Machine-learning estimates, not calculations

α-Al2O3, Be on Al's site next to Zn on Al's site by estimated HSE06 → binding energy (positive if they attract) (Be_Al(+1) + Zn_Al(+1) → Be_Al–Zn_Al(+2)) 0.13 eV
diamond cubic Si (Fd-3m), Na at an interstitial site next to As substituting for Si by surrogate HSE06 → binding energy of the +2 complex -0.46 eV